Predictions of a model fitted to DFT for real and hypothetical materials

We ran ML-HSE06 + SOC on CdMgSe (81.25% Cd)/In0.5Ga0.5As0.5Sb0.5 grown on InAs(110) (remark: this method failed a lab check) and found that its barrier height for holes going from Cd0.8125Mg0.1875Se to In0.5Ga0.5As0.5Sb0.5 is -1.40 eV. We ran ML-HSE06 + SOC on In0.9375Al0.0625As/Al0.9375Ga0.0625Sb on GaSb(001) (remark: this method failed a lab check) and found that its barrier height for holes going from In0.9375Al0.0625As to Al0.9375Ga0.0625Sb is -0.25 eV. When InGaAs (68.75% In)/In0.0625Al0.8125Ga0.125As0.625Sb0.375 grown on In0.125Ga0.875Sb(110) is calculated with ML-HSE06 + SOC (remark: this method failed a lab check), the barrier height for holes going from In0.6875Ga0.3125As to In0.0625Al0.8125Ga0.125As0.625Sb0.375 is 0.00 eV. When GaAs0.0625P0.3125Sb0.625/Al0.875Ga0.125As0.0625P0.9375 grown on GaP(001) is calculated with ML-HSE06 + SOC (remark: this method failed a lab check), the barrier height for holes going from GaAs0.0625P0.3125Sb0.625 to Al0.875Ga0.125As0.0625P0.9375 is 1.87 eV. When Al0.5Ga0.5As0.4375P0.5625/In0.4375Al0.5Ga0.0625As0.375P0.625 on InP(110) is calculated with ML-HSE06 + SOC (remark: this method failed a lab check), the barrier height for holes going from Al0.5Ga0.5As0.4375P0.5625 to In0.4375Al0.5Ga0.0625As0.375P0.625 is 0.16 eV. When Si0.84375Ge0.15625/Si0.96875Ge0.03125 on Si0.25Ge0.75(001) is calculated with ML-HSE06 + SOC (remark: this method failed a lab check), the barrier height for holes going from Si0.84375Ge0.15625 to Si0.96875Ge0.03125 is 0.06 eV. When Al0.0625Ga0.9375As0.5P0.375Sb0.125/GaP grown on GaP(001) is calculated with ML-HSE06 + SOC (remark: this method failed a lab check), the barrier height for holes going from Al0.0625Ga0.9375As0.5P0.375Sb0.125 to GaP is 0.75 eV. We ran ML-HSE06 + SOC on Si0.625Ge0.25Sn0.125/SiGe (3.125% Ge) grown on Si0.75Ge0.25(001) (remark: this method failed a lab check) and found that its barrier height for holes going from Si0.625Ge0.25Sn0.125 to Si0.96875Ge0.03125 is 0.56 eV. We ran ML-HSE06 + SOC on InP/MgSe grown on InP(001) (remark: this method failed a lab check) and found that its barrier height for holes going from InP to MgSe is 1.35 eV. We ran ML-HSE06 + SOC on GaAs0.8125P0.1875/ZnS0.25Se0.625Te0.125 on Ge(110) (remark: this method failed a lab check) and found that its barrier height for holes going from GaAs0.8125P0.1875 to ZnS0.25Se0.625Te0.125 is 0.73 eV. When In0.8125Ga0.1875As0.625P0.375/CdS0.6875Se0.3125 on Ge0.90625Sn0.09375(110) is calculated with ML-HSE06 + SOC (remark: this method failed a lab check), the barrier height for holes going from In0.8125Ga0.1875As0.625P0.375 to CdS0.6875Se0.3125 is 1.08 eV. When AlAsSb (25% Sb)/InGaAs (87.5% In) grown on InP(110) is calculated with ML-HSE06 + SOC (remark: this method failed a lab check), the barrier height for holes going from AlAs0.75Sb0.25 to In0.875Ga0.125As is -0.30 eV.